| compound | space group | system | functional | remark | result |
|---|---|---|---|---|---|
| Nb14ZnSn | P4/mmm | (101) surface | ML-RPBE | - | adsorption energy of C by RPBE 0.66 eV |
| uranium rhodium silicide URhSi | Pnma, #62 | (101) slab | an ML model of the study of adsorption in HSE06 (starting from r2SCAN's structures) | - | adsorption energy of F by HSE06 -2.17 eV |
| amorphous SnO$_2$–Ga$_2$O$_3$–GeO$_2$–WO$_3$ (45 mol% SnO$_2$, 18.3 mol% Ga$_2$O$_3$, 26 mol% GeO$_2$, 10.7 mol% WO$_3$) | - | - | ML-r2SCAN+rVV10 | a learned potential made the glass | formation energy -1.83 eV/atom |
| CaZn6Co2Ni15As5 | P4/nmm | - | ML-r2SCAN | - | bulk modulus 149 GPa |
| amorphous Al$_{0.52}$B$_{0.48}$O$_{1.39}$N$_{0.07}$ | - | - | ML-r2SCAN with HSE06's shift | a learned potential made the glass; this method failed a lab check | estimated Tauc gap 6.26 eV |
| Ni$_3$Bi$_4$As$_4$Pd$_3$ | R-3m, #166 | - | ML-r2SCAN | - | plasma frequency 4.30 eV |
| amorphous SiO$_2$–B$_2$O$_3$–Na$_2$O–TiO$_2$ (74.9 mol% SiO$_2$, 11.1 mol% B$_2$O$_3$, 5.8 mol% Na$_2$O, 8.2 mol% TiO$_2$) | - | - | ML-r2SCAN+rVV10 | a learned potential made the glass | formation energy -2.87 eV/atom |
| intermetallic VCo$_8$ | I4/mmm, #139 | - | ML-r2SCAN | - | plasma frequency 4.62 eV |
| PaOSeCl | R3m, #160 | - | ML-r2SCAN+rVV10 | - | formation energy -2.59 eV per atom |
| zinc telluride ZnTe$_3$ | P-42$_1$m, #113 | - | ML-r2SCAN+rVV10 | - | shear modulus 16.1 GPa |
| Au in Ru at 700 K | - | - | ML-r2SCAN | - | free energy of segregation to grain boundaries -0.69 eV |
| copper oxide Cu$_3$O$_4$ | Pm-3n, #223 | (221) slab | an ML model of the study of adsorption in HSE06 (starting from r2SCAN's structures) | - | adsorption energy of H by HSE06 -2.03 eV |
| copper magnesium yttrium oxide CuMg$_2$YO$_4$ | Pmn2$_1$, #31 | - | ML-HSEsol | - | static dielectric constant 10.1 |
| strontium cobalt arsenide SrCoAs$_2$ | Fmm2, #42 | - | ML-r2SCAN | - | formation energy -0.69 eV per atom |
| InP0.5Sb0.5/Cd0.3125Mg0.6875S0.0625Se0.9375 on InP(001) | - | - | ML-HSE06 + spin-orbit coupling | this method failed a lab check | hole barrier from the first layer into the second 1.91 eV |
| Lu$_2$Dy$_3$O$_5$F$_5$ | I4/mmm, #139 | - | ML-vdW-DF3-opt2 | 4f levels left out | estimated band gap 4.16 eV |